{"formula": "Cs3PbNp3S8", "sg": "#166", "xc": "ML-r²SCAN+rVV10", "formation energy [eV/atom]": -1.7}
{"formula": "Cs2Fe2ThS4", "sg": "Pbam", "xc": "ML-HSE06 hybrid DFT", "formation energy [eV/atom]": -1.4}
{"formula": "BaRhIn3", "sg": "#129", "xc": "ML-r2SCAN meta-GGA", "formation energy [eV/atom]": -0.5}
{"formula": "Sc11Fe9Zn4", "sg": "#65", "xc": "ML-r2SCAN meta-GGA", "formation energy [eV/atom]": -0.1}
{"formula": "Mg4TeSe2O", "sg": "#25", "xc": "ML-r²SCAN+rVV10", "formation energy [eV/atom]": -1.6}
{"formula": "CoPt5Sn2", "sg": "#55", "xc": "ML-r2SCAN meta-GGA", "formation energy [eV/atom]": -0.3}
{"formula": "Ni2Pd6Sb", "sg": "#12", "xc": "ML-r2SCAN meta-GGA", "formation energy [eV/atom]": -0.1}
{"formula": "Sc5NiPd2", "sg": "Pbam", "xc": "ML-r2SCAN meta-GGA", "formation energy [eV/atom]": -0.6}
{"formula": "RbBa4Na3As4Se16", "sg": "#4", "xc": "ML-r²SCAN+rVV10", "formation energy [eV/atom]": -1.1}
{"formula": "Al2In", "sg": "#8", "xc": "ML-r2SCAN meta-GGA", "formation energy [eV/atom]": 0.1}
{"formula": "CeMoTeO6", "sg": "#2", "xc": "ML-r2SCAN meta-GGA", "formation energy [eV/atom]": -2.3}
{"formula": "Zr2NiPd7", "sg": "#65", "xc": "ML-r2SCAN meta-GGA", "formation energy [eV/atom]": -0.6}